formula, space group, functional, longitudinal sound speed [km/s]
Ag3Cr2NbO9, P63/mmc, ML-r²SCAN, 5.73
cesium iodate, "R3m, #160", ML-r²SCAN, 3.01
Pd3Al4Cu, Aea2, ML-r²SCAN, 5.76
Be2Sb, "P-1, #2", ML-r²SCAN, 4.46
Zn10GaIr6Pd4Au, "P-42m, #111", ML-r²SCAN, 4.59
MnSi3Ge3Ir2Pt2, "Cmcm, #63", ML-r²SCAN, 4.93
Li2WTcO6, "R3, #146", ML-r2SCAN+U, 6.65
Y2SiO5, C2/c, ML-r²SCAN, 6.56